Predictions of a model fitted to DFT for materials that may not exist.

We ran ML-HSE06 on FeZr5N6 in C2/m and found that its predicted energy band gap is 0.0 eV.
When (AsH3)(As4S4) in P1 is calculated with ML-HSE06, the predicted energy band gap is 2.9 eV.